These calculated values have been blurred a little, so none is exact

{"compound": "GaN", "system": "Mn incorporated on the Ga sublattice next to Be at an interstitial site", "method": "approximate HSE06 hybrid DFT", "association energy (positive means attraction) for Mn_Ga⁻ + Be_i²⁺ → (Mn_Ga-Be_i)⁺ [eV]": 1.55}
{"compound": "o-HfO2", "space_group": "Pca2_1", "system": "F incorporated on the O sublattice next to an O vacancy defect", "method": "approximate HSE06 hybrid DFT", "association energy (positive means attraction) for F_O⁺ + Vac_O⁰ → (F_O-Vac_O)⁺ [eV]": -0.24}